Estimates, from a fitted model

For each compound: ML-estimated direct band-gap energy [electronvolts]; ML-estimated volume per atom [Å³]
In6Te10Sn is 1.15 35
aluminum gallium oxide (Al₀.₀₃Ga₁.₉₇O₃) is 5.18 10.4
BaBiW2O8 is 3.86 14.4
bismuth selenochloride (Pnma, No. 62) is 1.76 27
CaCu3Zr4O12 is 2.42 11.2
GeS₀.₈Se₀.₂ is 1.49 21